Estimates, from a fitted model

Columns: ML-estimated thermal conductivity [W/(m K)]; ML-estimated melting temperature [K]; ML-estimated shear modulus [GPa]
GaN2Tb: 7.3 1984 69
Cs3Dy3In2Se9: 0.70 1429 14
Ru0.93Ir0.07Se2: 8.0 1696 100
RuC3: 63 1769 140
La2Lu4O9: 3.08 2558 73
Ba2O6SeSr: 1.74 1874 52
Co2Mo3As8: 4.87 1376 80
In0.97Ga0.03P: 26.3 1269 34
Al0.27In0.73P: 11.9 1378 37
Te0.98S0.02: 1.59 679 16
SrCo1.98Ni0.02As2: 12.8 1403 37
CdCrS3: 1.83 1375 31
YbF2.4Br0.6: 2.15 1410 33
AgCs2GaS6Yb2: 0.88 1381 18
B3O10Sr4Y: 1.60 1825 40
AlS2Tl (I4/mcm): 1.05 1191 19
LiBr0.36I0.64: 0.86 746 13
Hf2Lu2S7: 1.22 1894 39
NaHoSe2 (R-3m): 2.79 1727 27
Li2O3Sn2: 2.23 1029 23
AuMg3Ru (R-3): 23.8 1109 38
Co4LaMg12: 9.2 981 31
BeAl1.977Pr0.023S4: 3.96 1475 46
InPtSc2: 24.8 1780 44